Rough figures, taken from calculations and perturbed at random

Calculations on the first-neighbour pair formed by the Zn_Ga substitutional defect and substitutional Zn on the Ga site in zinc-blende GaSb with approximate HSE06 yield a binding energy for all-neutral constituents of 0.52 eV.
With approximate HSE06, we obtain for the C_B-V_N complex in bulk hexagonal BN (remark: C_B–v_N can rearrange into a lower defect) a complex binding energy for total charge +1 of 0.97 eV.
Calculations on a complex of B at a Si site and C in place of one N atom in β-Si3N4 with approximate HSE06 yield a +2/+1 charge-state transition energy above the VBM of 0.65 eV.
Calculations on Ca_i [+2] in Cu2O (space group Pn-3m) (cuprite) with approximate r2SCAN yield a migration barrier (in all three dimensions) of 0 eV.
With approximate HSE06, we obtain for the interstitial Br atom in charge state +1 in germanium a migration energy (in all three dimensions) of 2.12 eV.
With approximate r2SCAN, we obtain for As_int in the +1 charge state in zinc-blende ZnSe a migration barrier (in all three dimensions) of 0.63 eV.
With approximate HSE06, we obtain for a Mg_Zr substitution paired with yttrium at a zirconium site in monoclinic ZrO2 a binding energy evaluated at mid-gap of 0.16 eV.
Calculations on the N_O substitutional defect adjacent to Al substituting for Hf in HfZrO4 (space group Pc) (an ordered alloy) with approximate HSE06 yield a charge-neutral pair binding energy of 1.88 eV.